Machine-learning estimates, not calculations

At the ML-HSE06 level, the Re-vacancy pair (ReAl–VN) in aluminum nitride (remark: shallow levels aren't counted) shows a (4+/3+) defect level above the top of the valence band of 0.32 eV.
At the ML-HSE06 level, Ga on Si's site next to Mg on Si's site in diamond cubic Si (space group Fd-3m) (remark: shallow levels aren't counted) shows a (+/0) defect level above the top of the valence band of 0.09 eV.
According to ML-estimated HSE06, the N-Be pair (N_O–Be_i) in cubic scandium oxide (space group Ia-3) (remark: shallow levels aren't counted) has a (6+/4+) defect level above the top of the valence band of 0.98 eV.
At the surrogate HSE06 level, C on Hf's site next to N on O's site in HfZrO4 (space group Pc) (an ordered alloy) (remark: shallow levels aren't counted) shows a (3−/5−) defect level above the top of the valence band of 5.29 eV.
At the ML-HSE06 level, the Sn-Zn pair (SnC–ZnC) in carbon (space group Fd-3m) (remark: shallow levels aren't counted) shows a (−/2−) defect level above the top of the valence band of 4.85 eV.
According to ML-HSE06, the As-Cu pair (As_O–Cu_i) in baddeleyite-type hafnium oxide (remark: shallow levels aren't counted) has a (7+/6+) defect level above the top of the valence band of 1.13 eV.
At the ML-estimated HSE06 level, the F-Mg pair (FC–MgSi) in 4H-silicon carbide (remark: shallow levels aren't counted) shows a (+/0) defect level above the top of the valence band of 1.83 eV.
According to surrogate HSE06, Cu on Ge's site next to interstitial Ni in α-quartz GeO2 (space group P3121) (remark: shallow levels aren't counted) has a (−/2−) defect level above the top of the valence band of 4.1 eV.